| Compound | Symmetry | Case | Theory | Remark | Result |
|---|---|---|---|---|---|
| elemental silver (Ag) | Fm-3m, cubic | dilute solid solution of aluminum | ML-r2SCAN | - | ΔH_sol (elemental solute reference) -0.16 eV |
| PtIn2 on 4H-SiC(000-1) | - | - | ML-r2SCAN with HSE06 band edges | this method failed a lab check | Φ_Bn 1.37 eV |
| melt-quenched amorphous Te0.37Ag0.34Sb0.29 | - | - | ML-r2SCAN with HSE06's shift | a learned potential made the glass; this method failed a lab check | predicted band gap energy by the Tauc method 0.50 eV |
| Sr2CaS3 | P-3m1, trigonal | - | ML-r2SCAN and r2SCAN+rVV10 | - | ε_∞ 4.42 |